Estimated by a model fitted to DFT

{"formula": "Au(111) on Sn-ended Ti2SnC(0001) (211 MAX structure)", "xc": "ML-predicted r²SCAN+rVV10", "remark": "this method has passed no lab check, and failed one on pairs that react", "ideal work of separation [J/m2]": 1.74}
{"formula": "cubic YN (100) on top of orthorhombic Bi2TeO6 (010)", "xc": "ML-predicted r²SCAN+rVV10", "ideal work of separation [J/m2]": 1.85}
{"formula": "SrSnO3 (001)/Cr (110) interface", "xc": "ML-predicted r²SCAN+rVV10", "remark": "this method failed a lab check: a work of adhesion's change between two substrates", "ideal work of separation [J/m2]": 3.46}
{"formula": "tetragonal Zr2Ni (110) on top of cubic RhSi (110)", "xc": "ML-predicted r²SCAN+rVV10", "ideal work of separation [J/m2]": 4.07}
{"formula": "monoclinic CuAl (10-1) on top of hexagonal Cr2AlC (0001)", "xc": "ML-predicted r²SCAN+rVV10", "ideal work of separation [J/m2]": 3.96}
{"formula": "tetragonal MoO2 (001) on top of tetragonal AcOBr (001)", "xc": "ML-predicted r²SCAN+rVV10", "remark": "this method failed a lab check: work of separation", "ideal work of separation [J/m2]": 0.35}
{"formula": "cubic La (100) on top of tetragonal TiAl3 (112)", "xc": "ML-predicted r²SCAN+rVV10", "ideal work of separation [J/m2]": 2.15}
{"formula": "tetragonal TiSb2 (112) on top of cubic ZrIr3 (111)", "xc": "ML-predicted r²SCAN+rVV10", "ideal work of separation [J/m2]": 3.43}
{"formula": "Bi2O3 (010)/AgMg (110) interface", "xc": "ML-predicted r²SCAN+rVV10", "remark": "this method failed a lab check: a work of adhesion's change between two substrates", "ideal work of separation [J/m2]": 0.75}
{"formula": "tetragonal TaTe4 (100) on top of rutile CoF2 (100)", "xc": "ML-predicted r²SCAN+rVV10", "remark": "this method failed a lab check: work of separation", "ideal work of separation [J/m2]": 0.28}
{"formula": "tetragonal PdS (001) on top of cubic SnTe (100)", "xc": "ML-predicted r²SCAN+rVV10", "ideal work of separation [J/m2]": 1.01}
{"formula": "cubic CsCl (110) on top of tetragonal Ba2CaWO6 (101)", "xc": "ML-predicted r²SCAN+rVV10", "ideal work of separation [J/m2]": 0.75}
{"formula": "Pm-3m NiAl(110) on P2/c MgWO4(110)", "xc": "ML-predicted r²SCAN+rVV10", "remark": "this method failed a lab check: work of separation", "ideal work of separation [J/m2]": 1.01}
{"formula": "Cmcm HfGe2(010) on Fd-3m LaNi2(111)", "xc": "ML-predicted r²SCAN+rVV10", "ideal work of separation [J/m2]": 2.75}
{"formula": "I41/amd Sn(100) on Pmmn CuTe(001)", "xc": "ML-predicted r²SCAN+rVV10", "ideal work of separation [J/m2]": 0.46}
{"formula": "SrO-terminated SrTiO3 (001)/Bi (0001) interface", "xc": "ML-predicted r²SCAN+rVV10", "remark": "this method failed a lab check: a work of adhesion's change between two substrates", "ideal work of separation [J/m2]": 0.37}
{"formula": "CsCl-type LiTl (110) on top of γ-Sr2GeSe4 (010)", "xc": "ML-predicted r²SCAN+rVV10", "remark": "this method failed a lab check: work of separation", "ideal work of separation [J/m2]": 0.72}
{"formula": "monoclinic Ni3Sn4 (20-1) on top of fcc Th (100)", "xc": "ML-predicted r²SCAN+rVV10", "ideal work of separation [J/m2]": 2.76}
{"formula": "Fmmm Rb2P3(111) on Fd-3m ZnGa2O4(100)", "xc": "ML-predicted r²SCAN+rVV10", "ideal work of separation [J/m2]": 1.06}
{"formula": "orthorhombic Nb2C (100) on top of C15 YNi2 (110)", "xc": "ML-predicted r²SCAN+rVV10", "ideal work of separation [J/m2]": 3.7}
{"formula": "CsCl-type TmTl (100) on top of hexagonal AuSn (10-10)", "xc": "ML-predicted r²SCAN+rVV10", "ideal work of separation [J/m2]": 2.51}
{"formula": "Ba(110) on N-ended TaN(11−21) (ε-TaN structure)", "xc": "ML-predicted r²SCAN+rVV10", "remark": "this method has passed no lab check, and failed one on pairs that react", "ideal work of separation [J/m2]": 2.26}
{"formula": "orthorhombic Ti3B4 (001) on top of monoclinic TiO (20-1)", "xc": "ML-predicted r²SCAN+rVV10", "ideal work of separation [J/m2]": 2.08}
{"formula": "bcc W (100) on top of antifluorite Rh2P (110)", "xc": "ML-predicted r²SCAN+rVV10", "ideal work of separation [J/m2]": 4.62}
{"formula": "cubic ZrRu (110) on top of TiSi2-type RuAl2 (001)", "xc": "ML-predicted r²SCAN+rVV10", "remark": "this method failed a lab check: work of separation", "ideal work of separation [J/m2]": 3.84}
{"formula": "C2/m TaSb2(20-1) on Fm-3m RbF(100)", "xc": "ML-predicted r²SCAN+rVV10", "remark": "this method failed a lab check: work of separation", "ideal work of separation [J/m2]": 0.23}
{"formula": "trigonal Mg4Ta2O9 (0001) on top of orthorhombic YAlO3 (110)", "xc": "ML-predicted r²SCAN+rVV10", "ideal work of separation [J/m2]": 2.03}
{"formula": "trigonal AgScSe2 (10-12) on top of rhombohedral Ga2O3 (01-12)", "xc": "ML-predicted r²SCAN+rVV10", "ideal work of separation [J/m2]": 1.01}
{"formula": "monoclinic Cu2SiSe3 (010) on top of tetragonal AlGaAs2 (112) [zincblende (110)]", "xc": "ML-predicted r²SCAN+rVV10", "ideal work of separation [J/m2]": 1.52}
{"formula": "Pm-3m NbIr3(110) on F-43m CdTe(110)", "xc": "ML-predicted r²SCAN+rVV10", "remark": "this method failed a lab check: work of separation", "ideal work of separation [J/m2]": 2.23}
{"formula": "R3m NiS(11-20) on P4/nmm LaOBr(001)", "xc": "ML-predicted r²SCAN+rVV10", "remark": "this method failed a lab check: work of separation", "ideal work of separation [J/m2]": 0.26}
{"formula": "rhombohedral NaHF2 (01-12) on top of tetragonal SnO2 (100)", "xc": "ML-predicted r²SCAN+rVV10", "ideal work of separation [J/m2]": 1.23}